Neural-network predictions for real and hypothetical materials:

strontium magnesium sulfide (SrMgS₂) in P4/nmm, no. 129 | ML-r²SCAN+rVV10 | energy offset of the second conduction band from the first: 0.24 eV
Zn₃Cs₂SiP₄ in C222, no. 21 | ML-r²SCAN+rVV10 | energy offset of the second conduction band from the first: 1.11 eV
C6H6AgClO4 in Cmcm | ML-r²SCAN+rVV10 | energy offset of the second conduction band from the first: 0.04 eV
beryllium zinc nitride (Be₂ZnN₂) in C2/m, no. 12 | ML-r²SCAN | energy offset of the second conduction band from the first: 1.95 eV
Hg₂SICl in C2/m, no. 12 | ML-r²SCAN+rVV10 | energy offset of the second conduction band from the first: 0.97 eV
Mo₅H₁₃Cl₃As₂Pb in P2₁, no. 4 | ML-r²SCAN+rVV10 | energy offset of the second conduction band from the first: 0.06 eV
InHBr₂ in R3̄m, no. 166 | ML-r²SCAN | energy offset of the second conduction band from the first: 1.56 eV
Cs5HBr4 in I4/mmm | ML-r²SCAN+rVV10 | energy offset of the second conduction band from the first: 0.26 eV
Li5AtBr4 in C2/m | ML-r²SCAN+rVV10 | energy offset of the second conduction band from the first: 1.06 eV
ordered Ca₃Zr₂.₅Ti₁.₅AlCd₂O₁₅ in P1̄, no. 2 | ML-r²SCAN | energy offset of the second conduction band from the first: 0.08 eV
strontium lead sulfide (SrPbS₂) in P4/nmm, no. 129 | ML-r²SCAN | energy offset of the second conduction band from the first: 0.00 eV
lutetium tantalate in C2/m, no. 12 | ML-r²SCAN | energy offset of the second conduction band from the first: 0.33 eV
cesium dibromoiodide in Pnma, no. 62 | ML-r²SCAN+rVV10 | energy offset of the second conduction band from the first: 0.00 eV
Hf3O5(SeO3) in P1 | ML-r²SCAN | energy offset of the second conduction band from the first: 0.30 eV
C4H10SrN2O5 in P-1 | ML-r²SCAN+rVV10 | energy offset of the second conduction band from the first: 0.05 eV
potassium zinc phosphate in P2₁, no. 4 | ML-r²SCAN | energy offset of the second conduction band from the first: 1.63 eV
Sr14Ge8TeS28 in C2/m | ML-r²SCAN+rVV10 | energy offset of the second conduction band from the first: 0.12 eV
yttrium sulfate in C2/c, no. 15 | ML-r²SCAN | energy offset of the second conduction band from the first: 0.02 eV
CaSi₂WO₈ in Cmmm, no. 65 | ML-r²SCAN | energy offset of the second conduction band from the first: 0.89 eV
RaBON in Pca2₁, no. 29 | ML-r²SCAN | energy offset of the second conduction band from the first: 0.42 eV
Mg6Sb2PN in Fm-3m | ML-r²SCAN | energy offset of the second conduction band from the first: 0.04 eV
KLaMgSe3 in Cmcm | ML-r²SCAN+rVV10 | energy offset of the second conduction band from the first: 0.18 eV
RbNaLiBr3 in Cmcm | ML-r²SCAN+rVV10 | energy offset of the second conduction band from the first: 1.28 eV
barium iodate in Pbcn, no. 60 | ML-r²SCAN+rVV10 | energy offset of the second conduction band from the first: 0.01 eV